Surrogate-model predictions

Q: What does ML-predicted r2SCAN+rVV10 give for a Fe2B(001) (I4/mcm)/Zr3GeO8(001) (I-42m) junction (remark: this method failed a lab check: work of separation)?
A: The W_sep is 2.3 J m⁻².